Surrogate-model predictions

Q: What does surrogate HSE06 give for Au substituting for Si paired with substitutional Pt on the Si sublattice in diamond cubic Si?
A: The binding energy (positive if they attract) (Fermi level at the conduction band's bottom) is 1.39 eV.

Q: What does ML-HSE06 give for the Fe_Ge-V_Ge complex in rutile GeO2?
A: The binding energy when E_F lies at mid-gap is 0.62 eV.

Q: What does ML-predicted HSE06 give for the first-neighbour pair formed by Li occupying one Ga site and the Se-on-N substitution in wurtzite GaN (remark: shallow levels aren't counted)?
A: The transition level below conduction band (0/-1) is 2.35 eV.

Task: estimate the surrogate HSE06 result for substitutional Nb on the In sublattice next to interstitial F in zinc-blende InP (space group F-43m) (remark: shallow levels aren't counted).
Answer: position of the +1/0 level above the VBM 1.06 eV

Task: estimate the estimated HSE06 result for the 1NN complex of the W-on-Hf substitution with substitutional Ta on the Hf site in ferroelectric orthorhombic HfO2.
Answer: binding energy of the neutral pair 0.24 eV

Task: estimate the ML-estimated HSE06 result for the C_i-Cu_i complex in C (space group Fd-3m).
Answer: binding energy at E_F = the valence band's top 1.11 eV

Task: estimate the estimated HSE06 result for one As atom in place of a host Zr atom with the O monovacancy as its nearest neighbour in monoclinic ZrO2 (remark: shallow levels aren't counted).
Answer: transition level above valence band (+3/+1) 2.58 eV

Q: What does ML-estimated HSE06 give for interstitial Fe beside As in place of one Al atom in α-Al2O3 (remark: shallow levels aren't counted)?
A: The location of ε(+2/+1) above the valence band edge is 3.4 eV.

Q: What does estimated HSE06 give for a nearest-neighbor pair of a Cl atom at an interstitial site and Y on the C site in 4H-SiC?
A: The binding energy for Y_C(0) + Cl_i(+1) → Y_C–Cl_i(+1) is 1.2 eV.

Q: What does surrogate HSE06 give for a single Ga vacancy next to O at an interstitial site in β-Ga2O3?
A: The charge-neutral pair binding energy is 2.35 eV.

Q: What does ML-predicted HSE06 give for Li on W's site next to interstitial K in 2H-WS2 (space group P63/mmc) (remark: shallow levels aren't counted)?
A: The transition level for -1/-2 relative to the VBM is 0.58 eV.

Task: estimate the ML-predicted HSE06 result for the Cu_Si-P_O pair in hafnon, HfSiO4.
Answer: binding energy (positive if they attract) (Cu_Si(-2) + P_O(0) → Cu_Si–P_O(-2)) 1.86 eV